crystal; space group; theory; result
calcium rhodium antimonide (Ca4Rh7Sb6); Im-3m; ML-r2SCAN meta-GGA; absorption of a small sphere in water (400 to 700 nm) 18.6 μm²/μm³
intermetallic PdPt9Cu2; P4/mmm; ML-r2SCAN meta-GGA; reflectance (650 nm) 76.9 %
LaGaMg; P-62m; ML-r2SCAN meta-GGA; Debye temperature of the mean phonon frequency 268 K
calcium manganese arsenide (CaMn6As2); P4/mmm; ML-r2SCAN meta-GGA; absorption of a small sphere in water (400 to 700 nm) 15.9 μm²/μm³